Machine-learning estimates for materials that may not exist

TiCoNi₂ (Amm2, no. 38) | ML-DFT (r2SCAN) | mean atomic volume 11 Å³/atom